{"formula": "Sr5As4PtS24", "sg": "C2/m", "xc": "ML-HSE06 hybrid DFT", "high-frequency relative permittivity": 4.99}
{"formula": "TlP", "sg": "P63mc", "case": "Mg on Tl's site", "xc": "ML-HSE06 hybrid DFT", "remark": "further charges may be stable", "acceptor ionization energy (0/-1) [eV]": 0.04}